(Nb,Sr)O_x-inserted amorphous SiO2/HfO2 (inserted cations: 50% Nb, 50% Sr); ML-r²SCAN (remark: a learned potential made the glass; this method failed a lab check; the HfO2 is largely crystalline); threshold voltage shift ΔV_th -0.678 V
amorphous SiO2/HfO2 with an oxide layer of 75% Y and 25% Te; ML-r²SCAN (remark: a learned potential made the glass; this method failed a lab check; the HfO2 is largely crystalline); threshold voltage shift ΔV_th -0.432 V
(Na,Nb)O_x-inserted amorphous SiO2/HfO2 (inserted cations: 75% Na, 25% Nb); ML-r²SCAN (remark: a learned potential made the glass; this method failed a lab check; the HfO2 is largely crystalline); threshold voltage shift ΔV_th -1.374 V
amorphous SiO2/HfO2 with an oxide layer of 50% Sr and 50% Cs; ML-r²SCAN (remark: a learned potential made the glass; this method failed a lab check; the HfO2 is largely crystalline); threshold voltage shift ΔV_th -1.776 V
amorphous SiO2/HfO2 with a dipole layer of Tm oxide; ML-r²SCAN (remark: a learned potential made the glass; this method failed a lab check; the HfO2 is largely crystalline); threshold voltage shift ΔV_th -0.244 V
(Rb,U)O_x-inserted amorphous SiO2/HfO2 (inserted cations: 75% Rb, 25% U); ML-r²SCAN (remark: a learned potential made the glass; this method failed a lab check; the HfO2 is largely crystalline); threshold voltage shift ΔV_th -1.337 V
(Eu,W)O_x-inserted amorphous SiO2/HfO2 (inserted cations: 50% Eu, 50% W); ML-r²SCAN (remark: a learned potential made the glass; this method failed a lab check; the HfO2 is largely crystalline); threshold voltage shift ΔV_th -0.291 V
(Sc,Li)O_x-inserted amorphous SiO2/HfO2 (inserted cations: 50% Sc, 50% Li); ML-r²SCAN (remark: a learned potential made the glass; this method failed a lab check; the HfO2 is largely crystalline); threshold voltage shift ΔV_th -0.585 V
(Ca,Gd)O_x-inserted amorphous SiO2/HfO2 (inserted cations: 75% Ca, 25% Gd); ML-r²SCAN (remark: a learned potential made the glass; this method failed a lab check; the HfO2 is largely crystalline); threshold voltage shift ΔV_th -0.781 V
(Nb,Ti)O_x-inserted amorphous SiO2/HfO2 (inserted cations: 75% Nb, 25% Ti); ML-r²SCAN (remark: a learned potential made the glass; this method failed a lab check; the HfO2 is largely crystalline); threshold voltage shift ΔV_th -0.198 V
(Ce,Sc)O_x-inserted amorphous SiO2/HfO2 (inserted cations: 75% Ce, 25% Sc); ML-r²SCAN (remark: a learned potential made the glass; this method failed a lab check; the HfO2 is largely crystalline); threshold voltage shift ΔV_th -0.438 V
(Tc,La)O_x-inserted amorphous SiO2/HfO2 (inserted cations: 75% Tc, 25% La); ML-r²SCAN (remark: a learned potential made the glass; this method failed a lab check; the HfO2 is largely crystalline); threshold voltage shift ΔV_th -0.355 V